Learned estimates of DFT results for materials that may not exist:

Within an ML model of the study of adsorption in HSE06+D4 (starting from r2SCAN's structures), the K5GeN3 (100) surface (Pnma) is found to have an adsorption energy ΔE_S calculated with HSE06+D4 of -2.11 eV.